Learned estimates of DFT results (not calculations):

Compound; Space group; Theory; R at λ = 633 nm [%]
Cd2Nd; P6/mmm, #191; ML-r2SCAN meta-GGA; 55.7
Mn3LaSrBa; I4mm, #107; ML-r2SCAN meta-GGA; 53.6
InAu2Zr2; Immm, #71; ML-r2SCAN meta-GGA; 52.7
LiTi2ScN; P4/mmm, #123; ML-r2SCAN meta-GGA; 50.4
MoPt3; Pm-3m; ML-r2SCAN meta-GGA; 62.2
Zn3PdTi4; Pmma, #51; ML-r2SCAN meta-GGA; 54.4
Ga4Pd3CuLa2; P-4m2, #115; ML-r2SCAN meta-GGA; 64.4
Hf7Al15CrGa2Cu7; I-42m; ML-r2SCAN meta-GGA; 54.6
SiFe2Rh9; P4/mmm, #123; ML-r2SCAN meta-GGA; 72.4
Pd2Ba2AsP; P-6m2, #187; ML-r²SCAN+rVV10; 42.8
Co28Mn7Ti7Li4Ge17; Amm2, #38; ML-r2SCAN meta-GGA; 51.7
Mn3Ga; P63/mmc; ML-r2SCAN meta-GGA; 50.9
SnY8Te4S3; P1, #1; ML-r²SCAN+rVV10; 35.4
ZnAgOsPd2; P21/m, #11; ML-r2SCAN meta-GGA; 62.8
SnLa3N; Cmcm, #63; ML-r2SCAN meta-GGA; 44.8
Ag2MgP2; Cmm2, #35; ML-r2SCAN meta-GGA; 36.3
Hf2AgN; Cmcm; ML-r2SCAN meta-GGA; 56.4
Sc7Ta3Al42Co14; P-3m1; ML-r2SCAN meta-GGA; 52.7
Al5AuSi4; Cmcm, #63; ML-r2SCAN meta-GGA; 57.4
Ac2YBaSbTe3; P4/mmm, #123; ML-r²SCAN+rVV10; 15.0
Bi8Se9; R-3m, #166; ML-r²SCAN+rVV10; 48.6
AgRu2La6; C2/m, #12; ML-r2SCAN meta-GGA; 56.6
Pd3Cu21Al16Mg8; P4/mmm, #123; ML-r2SCAN meta-GGA; 67.7
Al4Cu2CaSi; P4/nmm, #129; ML-r2SCAN meta-GGA; 45.2
CuIrRh; P4/nmm, #129; ML-r2SCAN meta-GGA; 75.9
La6Si4RuAl3Sn; P-6m2, #187; ML-r2SCAN meta-GGA; 49.2
GaPr3N; Pm-3m, #221; ML-r²SCAN+rVV10; 59.5
Zr5OH4; R-3m, #166; ML-r2SCAN meta-GGA; 51.0
PdAu2La2; P4/mbm, #127; ML-r2SCAN meta-GGA; 54.7
HfCu7SiPt6; C222, #21; ML-r2SCAN meta-GGA; 58.3
Zn7Sr2Si; P-4m2, #115; ML-r2SCAN meta-GGA; 63.9
ScHf; P-6m2, #187; ML-r2SCAN meta-GGA; 52.3